Crystal  Space group  Theory  Average interband contribution to Im(ε) in the 800–2500 nm range
PrAl₂ZnRh  #164  ML-r2SCAN  35.7
CaAsPb  P63mc  ML-r2SCAN  7.6
Y₄GaV₃  #25  ML-r2SCAN  30.6
LuZrPSe  #160  ML-r2SCAN  31.7
Ca₈Cu₄As₄P₉  #164  ML-r2SCAN  4.7
CoNi₅Pt₄  #123  ML-r2SCAN  46.6
Ta₂Ca₉Ga  #123  ML-r2SCAN  34.8
Ca₃FeCoSn₃  #129  ML-r2SCAN+rVV10  23.6
La₂Ru₂GaSi₃  #38  ML-r2SCAN  24.6
Zn₈PdCu₂  #12  ML-r2SCAN  34.5
Er₄NiSn₂Au₃  #136  ML-r2SCAN  34.4
Zr₁₄Al₃Ga₉GeAu₃  #8  ML-r2SCAN  36.4
MgFe₄Pt₅  #123  ML-r2SCAN  24.9
RuZnPt  #62  ML-r2SCAN  61.3
Hf₃Al₃₀Fe₂₁Co₁₇  #194  ML-r2SCAN  42.3
ScNi6Sb  P4/mmm  ML-r2SCAN  49.5